Properties predicted by machine learning for materials that may not exist (not simulated directly).

Crystal, Space group, Case, Method, Surface energy per unit area [J m-2]
Pd4Nb2Cd, Pbcm, (011) slab, ML-r²SCAN+rVV10, 2.02
Be2GeTe4, P-42c, (001) surface, ML-r²SCAN+rVV10, 0.52